Estimated by a model fitted to DFT

According to estimated r2SCAN+rVV10, the tetragonal BaTiO3(110)/rhombohedral NaInS2(10-14) interface has a work of interfacial separation of 0.66 J/m2.

According to estimated r2SCAN+rVV10, P-3m1 Ta2C(01-11) on P63/mmc BaNiO3(10-10) (remark: this method failed a lab check: work of separation) has a work of interfacial separation of 3.03 J/m2.

According to estimated r2SCAN+rVV10, the orthorhombic Cu2GeTe3(121)/fcc Pd(100) interface has a work of interfacial separation of 2.76 J/m2.

At the estimated r2SCAN+rVV10 level, the Ca(001)/Ta-terminated Ta2B(001) interface (remark: this method has passed no lab check, and failed one on pairs that react) shows a work of separation (WoS) of 2.05 J/m2.

At the estimated r2SCAN+rVV10 level, the TaN(10-10) [P-6m2]/tetragonal FeF2(001) interface (remark: this method failed a lab check: work of separation) shows a work of interfacial separation of 1.19 J/m2.

At the estimated r2SCAN+rVV10 level, Fd-3m ZrMo2(110) on P63/mmc Ti3AlC2(0001) shows a work of interfacial separation of 4.02 J/m2.

At the estimated r2SCAN+rVV10 level, the cubic LaSn3(100)/cubic BaSe(100) interface (remark: this method failed a lab check: work of separation) shows a work of interfacial separation of 1.06 J/m2.

At the estimated r2SCAN+rVV10 level, Pm-3m HoTl(110) on I4/mmm Na2HgO2(110) (remark: this method failed a lab check: work of separation) shows a work of interfacial separation of 1.87 J/m2.

According to estimated r2SCAN+rVV10, the tetragonal Hf5Te4(110)/trigonal Ti2O(01-11) interface has a work of interfacial separation of 1.9 J/m2.

At the estimated r2SCAN+rVV10 level, the AlB2-type YSi2(10-10)/fcc Al(100) interface shows a work of interfacial separation of 2.1 J/m2.

According to estimated r2SCAN+rVV10, the pyrite-type PdSb2(110)/orthorhombic Ir2Si(010) interface has a work of interfacial separation of 2.68 J/m2.

According to estimated r2SCAN+rVV10, the cubic Mg3NF3(100)/δ-UO3(100) interface has a work of interfacial separation of 0.74 J/m2.

According to estimated r2SCAN+rVV10, the cubic InP(100)/rock-salt LiF(100) interface has a work of interfacial separation of 0.36 J/m2.

At the estimated r2SCAN+rVV10 level, In(101) on LiYF4(112) (scheelite structure) (remark: this method failed a lab check: a work of adhesion's change between two substrates) shows a work of separation (WoS) of 0.27 J/m2.

According to estimated r2SCAN+rVV10, the β′-TaRu(110)/orthorhombic InGaN2(010) [wurtzite (10-10)] interface (remark: this method failed a lab check: work of separation) has a work of interfacial separation of 3.47 J/m2.

According to estimated r2SCAN+rVV10, the rhombohedral B(11-20)/scheelite-type CaZnF4(001) interface has a work of interfacial separation of 1.45 J/m2.

According to estimated r2SCAN+rVV10, the cubic NdB6(111)/trigonal NiTe2(0001) interface has a work of interfacial separation of 0.73 J/m2.

At the estimated r2SCAN+rVV10 level, the tetragonal NbAs(001)/rutile IrO2(110) interface shows a work of interfacial separation of 4.26 J/m2.

According to estimated r2SCAN+rVV10, the cubic LaMg(111)/orthorhombic Ba2ZnAs2(010) interface (remark: this method failed a lab check: work of separation) has a work of interfacial separation of 0.97 J/m2.

At the estimated r2SCAN+rVV10 level, Im-3m Mo(110) on Im-3m Ta(111) shows a work of interfacial separation of 4.7 J/m2.

At the estimated r2SCAN+rVV10 level, the cubic FeCo(110)/hexagonal SrPd5(11-21) interface shows a work of interfacial separation of 3.05 J/m2.

At the estimated r2SCAN+rVV10 level, the tetragonal SnO2(101)/palmierite-type Ba3P2O8(0001) interface shows a work of interfacial separation of 0.57 J/m2.

According to estimated r2SCAN+rVV10, the rock-salt HgPo(110)/α-SrTa2O6(001) interface (remark: this method failed a lab check: work of separation) has a work of interfacial separation of 0.55 J/m2.

According to estimated r2SCAN+rVV10, the cubic LaZn(111)/L12 VIr3(111) interface has a work of interfacial separation of 3.46 J/m2.

According to estimated r2SCAN+rVV10, the cubic LaTe(100)/tetragonal Ti4O5(001) interface has a work of interfacial separation of 1.42 J/m2.

According to estimated r2SCAN+rVV10, the cubic CeO2(110)/hexagonal AlN(10-10) interface has a work of interfacial separation of 1.86 J/m2.

At the estimated r2SCAN+rVV10 level, the tetragonal BaS3(100)/trigonal MgO2H2(0001) interface shows a work of interfacial separation of 0.24 J/m2.

According to estimated r2SCAN+rVV10, the cubic C(100)/tetragonal LaOCl(001) interface has a work of interfacial separation of 0.47 J/m2.

At the estimated r2SCAN+rVV10 level, the CrB-type TaB(010)/orthorhombic CaSc2O4(100) interface (remark: this method failed a lab check: work of separation) shows a work of interfacial separation of 1.66 J/m2.

According to estimated r2SCAN+rVV10, the In(101)/SrO(110) interface (remark: this method failed a lab check: a work of adhesion's change between two substrates) has a work of separation (WoS) of 1.31 J/m2.

According to estimated r2SCAN+rVV10, the rhombohedral Pt2Te3(0001)/trigonal BaMg2Sb2(0001) interface (remark: this method failed a lab check: work of separation) has a work of interfacial separation of 0.45 J/m2.

According to estimated r2SCAN+rVV10, Pm-3m NbIr3(110) on Pm-3m SrTl(100) has a work of interfacial separation of 3.28 J/m2.